Predictions of a model fitted to DFT for possibly hypothetical materials (not calculations)

[ML-r2SCAN] HfSc2TiS7 [Cmc21], (110) surface: ionization potential = 6.3 eV